Estimated by a model fitted to DFT

ML-estimated r2SCAN+rVV10 gives Pmmn Cu3Al(001) on C2/c Cu6Sn5(110) a work of separation of 2.5 J/m². ML-estimated r2SCAN+rVV10 gives monoclinic Cu₂SiS₃(010) deposited on monoclinic AlNbO₄(110) a work of separation of 1.2 J/m². ML-estimated r2SCAN+rVV10 gives cubic TiN(100) deposited on rock-salt TmN(100) (remark: this method failed a lab check: work of separation) a work of separation of 1.3 J/m². ML-estimated r2SCAN+rVV10 gives Al(001) on TaN-ended Ta2N(−12−11) (ε-Fe2N structure) (remark: this method has passed no lab check, and failed one on pairs that react) a work of separation of 3.1 J/m². ML-estimated r2SCAN+rVV10 predicts that the interface between Ir(111) and BeAl₂O₄(100) (olivine structure) (remark: this method failed a lab check: a work of adhesion's change between two substrates) has a work of separation of 1.5 J/m². ML-estimated r2SCAN+rVV10 predicts that Fd-3m SrPd2(111) on P4/nmm PaAs2(001) has a work of separation of 1.8 J/m². ML-estimated r2SCAN+rVV10 predicts that α-Al(111) deposited on trigonal SnS₂(0001) (remark: this method failed a lab check: work of separation) has a work of separation of 1.5 J/m². ML-estimated r2SCAN+rVV10 gives bcc Mo(110) deposited on hexagonal Dy(10-11) a work of separation of 3.4 J/m². ML-estimated r2SCAN+rVV10 predicts that P-3m1 Ti2O(10-10) on R-3m Bi4Se3(0001) has a work of separation of 3.1 J/m². ML-estimated r2SCAN+rVV10 gives orthorhombic MgGeN₂(010) deposited on orthorhombic Sr₂Si(001) a work of separation of 1.1 J/m². ML-estimated r2SCAN+rVV10 predicts that cubic BaSnO₃(110) deposited on orthorhombic LaInO₃(100) has a work of separation of 2.9 J/m². ML-estimated r2SCAN+rVV10 gives P6/mmm MgB2(10-11) on P63/mmc MoTe2(0001) (remark: this method failed a lab check: work of separation) a work of separation of 0.5 J/m². ML-estimated r2SCAN+rVV10 gives CsCl-type NdCd(100) deposited on tetragonal HgCdTe₂(100) [zincblende (110)] (remark: this method failed a lab check: work of separation) a work of separation of 2 J/m². ML-estimated r2SCAN+rVV10 predicts that rhombohedral RbDyS₂(0001) deposited on tetragonal CuGaSe₂(110) has a work of separation of 0.3 J/m². ML-estimated r2SCAN+rVV10 predicts that Al3Sc(111) on Mo2C(101) (ζ-Fe2N structure) (remark: this method has passed no lab check, and failed one on pairs that react) has a work of separation of 3.5 J/m². ML-estimated r2SCAN+rVV10 gives tetragonal NbAs(001) deposited on anti-ThCr2Si2-type Gd₂BiO₂(101) a work of separation of 2.3 J/m². ML-estimated r2SCAN+rVV10 gives cubic LaZn(110) deposited on monoclinic CuAl(10-1) a work of separation of 2.4 J/m². ML-estimated r2SCAN+rVV10 predicts that α-Al(110) deposited on rhombohedral RbLaO₂(10-14) (remark: this method failed a lab check: work of separation) has a work of separation of 1 J/m². ML-estimated r2SCAN+rVV10 predicts that hexagonal Ti₂InN(0001) deposited on cubic BN(110) (remark: this method failed a lab check: work of separation) has a work of separation of 3.8 J/m². ML-estimated r2SCAN+rVV10 predicts that Fm-3m NaBr(100) on P43212 Y2Ge2O7(001) has a work of separation of 0.5 J/m². ML-estimated r2SCAN+rVV10 gives oP₁₀-CrB₄(001) deposited on monoclinic ZnWO₄(110) (remark: this method failed a lab check: work of separation) a work of separation of 1.9 J/m². ML-estimated r2SCAN+rVV10 gives orthorhombic Nb₅B₆(010) deposited on cubic AlSb(110) (remark: this method failed a lab check: work of separation) a work of separation of 2.9 J/m². ML-estimated r2SCAN+rVV10 predicts that the interface between Ir(001) and Nb₂O₅(100) (B-type pentoxide structure) (remark: this method failed a lab check: a work of adhesion's change between two substrates) has a work of separation of 1.5 J/m². ML-estimated r2SCAN+rVV10 gives orthorhombic Sr₂Sn(001) deposited on monoclinic Al₂O₃(100) a work of separation of 0.6 J/m². ML-estimated r2SCAN+rVV10 gives hexagonal SrPd₅(0001) deposited on hexagonal Nb₂AlC(0001) a work of separation of 5.4 J/m². ML-estimated r2SCAN+rVV10 predicts that I41/amd YSi2(001) on I4/mmm K2MgH4(001) (remark: this method failed a lab check: work of separation) has a work of separation of 0.5 J/m². ML-estimated r2SCAN+rVV10 predicts that P213 CoSi(100) on Pmmn Cu3Ge(001) has a work of separation of 2.6 J/m². ML-estimated r2SCAN+rVV10 gives Fd-3m ZnAl2O4(100) on P4mm BaTiO3(100) a work of separation of 2.3 J/m². ML-estimated r2SCAN+rVV10 gives fcc Pt(111) deposited on rhombohedral KDyS₂(10-14) (remark: this method failed a lab check: work of separation) a work of separation of 1.5 J/m². ML-estimated r2SCAN+rVV10 gives the interface between Sr(111) and Ta-terminated TaB₂(0001) (aluminium diboride structure) (remark: this method has passed no lab check, and failed one on pairs that react) a work of separation of 2 J/m². ML-estimated r2SCAN+rVV10 gives tetragonal K₂PtCl₄(201) deposited on olivine-type Ca₂GeO₄(100) a work of separation of 0.5 J/m². ML-estimated r2SCAN+rVV10 gives Fd-3m YNi2(100) on P63/mmc Pt2Si3(0001) a work of separation of 3.6 J/m².